Neural-network predictions:

Calculations on melt-quenched amorphous Si0.52Sr0.48O0.86N0.44 with ML-r2SCAN meta-GGA (remark: a learned potential made the glass) yield a predicted energy gap including band tails of 2.87 eV.
Calculations on Gd1 H3 O3 Sc2 (Imm2, #44) with ML-r2SCAN meta-GGA yield a modulus of rigidity of 85 GPa.
With ML-r2SCAN meta-GGA, we obtain for TiCoIn intermetallic (P-62m, #189) a predicted electronic band gap of 0.00 eV.
With ML-r2SCAN meta-GGA, we obtain for As3 Au1 Ca2 Pt1 Si3 (I4mm, #107) a modulus of rigidity of 28.0 GPa.
With ML-DFT (PBEsol), we obtain for the (211) surface of CeCd3 intermetallic (Fm-3m, #225) a work function Φ of 3.55 eV.
Calculations on Th3WN6 (Cmc21) with ML-r2SCAN meta-GGA yield a compression modulus of 151 GPa.
Calculations on the (0001) surface of calcium magnesium molybdenum fluoride CaMgMo4F28 (P6_322, #182) (from the bulk band edges) with ML-r²SCAN+U yield an ionization potential of 10.67 eV.
With ML-r2SCAN meta-GGA, we obtain for the neutral germanium vacancy (V_Ge) in niobium germanide Nb19Ge5 (P-3, #147) (Ge-rich) a ΔE_f of 3.92 eV.